Rough figures, taken from calculations and perturbed at random.

Note that the approximate r2SCAN (VASP, unrelaxed, k points: 4, spin orbit: False) electron injection barrier shift for sample 8 of the contact of amorphous Ti₀.₅₀Si₀.₅₀ on silicon with Si replaced by In at plane 5, site 3 (4 Si neighbours) is 0.86 eV.
Within the approximate HSE approximation, the 3D migration barrier for N diffusing interstitially in diamond-cubic Ge (Fd3̄m, cubic, q=+1) (remark: The final single points moved r2SCAN's barrier by -0.13 eV, so it depends on the k-points, or on which electronic state a run finds) takes the value about 0.6 eV.
As for K migration by the interstitial mechanism in GeO2 (P42/mnm, rutile, charge +1), the Em along [0 0 1] with approximate r²SCAN comes out at 0.22 eV.
The entry for the complex formed by O replacing Se and H at an interstitial site (O_Se–Hᵢ) in 2H-WSe₂ records the approximate HSE pair binding energy (positive if bound) for neutral defects as 0.1 eV.
The approximate r2SCAN+rVV10 with HSE06 band edges conduction band step from ZrO₂ to SrTiN₂ for a film of tetragonal SrTiN₂ (001) on tetragonal ZrO₂ (001) is about 0.34 eV.
In approximate r2SCAN (Ansatz, on a learned potential's structure, coarse mesh), the segregation energy per point defect associated with a Σ3(112) grain boundary in W with C in hole 1, in a 2-fold cell is about -1.7 eV.
As for Mg migration by the vacancy mechanism in Al (Fm-3m, fcc, on Al's site, paired with a vacancy of Al), the Eb (solute–vacancy, positive = attractive) with approximate r²SCAN comes out at about -0.03 eV.
Result for the complex formed by In replacing Hf and Nb replacing Hf (In_Hf–Nb_Hf) in monoclinic HfO₂ (P2₁/c, monoclinic), approximate r²SCAN level, energy of the lowest-lying structure found with net charge 0 and pair distance 4.54 Å, referenced to the closest pair: about -0.03 eV.
Note on a film of tetragonal GeO₂ (100) on orthorhombic Si₂CN₄ (100): valence band step from Si₂CN₄ to GeO₂ with approximate r2SCAN+rVV10 with HSE06 band edges is -1.38 eV.
This section concerns GaS on SbI3 (remark: this method failed a lab check: barrier for holes), whose valence band step from GaS to SbI₃ in approximate r2SCAN+rVV10 with HSE06 band edges is 0.4 eV.
Question: For BN on PtTeSe, what is the conduction band step from PtTeSe to BN in approximate r2SCAN+rVV10 with HSE06 band edges? Answer: 3.20 eV.
In the case of the complex formed by Ca replacing Hf and Ca replacing Hf (Ca_Hf–Ca_Hf) in monoclinic HfO₂ (P2₁/c, monoclinic), the metastable transition level ε(3−/4−) measured from the VBM from approximate HSE is 1.65 eV.
Approximate HSE transition level ε(0/−) measured from the VBM for As on C's site next to O on C's site in C (Fd-3m) (remark: As_C–O_C(0) has rearranged away from the named sites; As_C–O_C(-1) is lower with its parts further apart): 3.21 eV.
The table lists the approximate r²SCAN Arrhenius activation energy for diffusion for diffusion of the Ti_Rh-V_Rh complex in fcc Rh (Fm3̄m, cubic) as about 3.60 eV.
For reference, the approximate r²SCAN transition level ε(0/2−) measured from the VBM for the complex formed by La replacing Hf and La replacing Hf (La_Hf–La_Hf) in HfZrO₄ (Pc, monoclinic, ordered alloy) (remark: the host may rearrange around La_Hf–La_Hf(0); La_Hf–La_Hf(-2) can rearrange into a lower defect; La_Hf–La_Hf can rearrange into a lower defect) is about 0.37 eV.
Applied to a C15 NdMg₂ (110) contact on cubic ZnGa₂O₄ (110) (remark: this method failed a lab check: a barrier's change between two metals on one substrate; 4f levels left out), approximate r2SCAN+rVV10 with HSE06 band edges gives the hole barrier height as 4.3 eV.
